A fitted model's guesses (not simulated directly):

Calculations on B7Ir79Nb10Si4 amorphous alloy with ML-r2SCAN meta-GGA (remark: a learned potential made the glass) yield a density of 15.60 g/cm³.